## Sr3Mg2Zn4 [C2/m]
ML-r²SCAN results
formation energy from the elements: -0.15 eV/atom